monoclinic BaV₂F₇ (P2₁/c, No. 14)
functional: ML-r2SCAN+U
hole mass: 17.4 m_e

Ca₂In on ZnO (0001̄)
functional: ML-r2SCAN with HSE06 band edges
remark: this method failed a lab check
electron barrier: -0.01 eV

tetragonal lead(II) titanate (I4/m, No. 87), Cl replacing O (Cl(O))
functional: ML-r2SCAN with HSE06 band edges
remark: further charges may be stable
transition level above valence band (+1/0): 2.87 eV

PdBi₂/1L-InSe
functional: ML-r2SCAN+rVV10 with HSE06 band edges
remark: this method failed a lab check
electron barrier: 0.08 eV

crystalline MnRu–a-Al₂O₃ interface
functional: ML-DFT (r2SCAN)
remark: a learned potential made the glass
unrelaxed work of separation: 1.72 J/m²

tetragonal Ta₁₃W₆Tl (P4/nmm, No. 129)
functional: ML-r2SCAN+rVV10
bulk modulus: 184 GPa

orthorhombic Ga₅As₃Se₃ (Pmm2, No. 25), Sr replacing Ga (Sr(Ga))
functional: ML-DD-RSH-CAM
remark: further charges may be stable
transition level above valence band (0/-1): 0.43 eV

tetragonal Ag₃Au₂ (I4/mmm, No. 139)
functional: ML-r2SCAN+rVV10
shear modulus: 29.2 GPa

monoclinic Na₂Sr₃Br₈ (C2/m, No. 12)
functional: ML-DFT (r2SCAN)
formation energy: -2.17 eV per atom

amorphous B54Si40Ba6 oxide
functional: ML-r2SCAN+rVV10
remark: a learned potential made the glass
density: 2.31 g/cm³

orthorhombic InCuS (Pnma, No. 62), Cu self-interstitial (Cuᵢ)
functional: ML-r2SCAN+rVV10 with HSE06 band edges
remark: further charges may be stable
transition level above valence band (+1/0): 0.64 eV

LaScO₃/CaSnO₃ heterostructure, strained to K₀.₅Na₀.₅TaO₃ (001)
functional: an ML model of a dielectric-dependent hybrid with spin–orbit coupling
remark: this method failed a lab check
hole barrier from the first layer into the second: 0.87 eV

amorphous Al51B25Si24 oxide
functional: ML-r2SCAN with HSE06's shift
remark: a learned potential made the glass; this method failed a lab check
predicted Tauc gap: 6.49 eV

face-centered cubic elemental rhodium, isolated N solute atom
functional: ML-DFT (r2SCAN)
heat of solution from its element: 1.91 eV

trigonal Ca₃Mg₉Se₁₀S₂ (P3₁21, No. 152)
functional: ML-r2SCAN+rVV10, without spin-orbit coupling, averaged at 300 K, over all directions
mean hole mass: 1.27 mₑ

tetragonal ordered Zr₄.₅Ti₁.₅MnSn (I4/mmm, No. 139)
functional: ML-DFT (r2SCAN)
bulk modulus: 97 GPa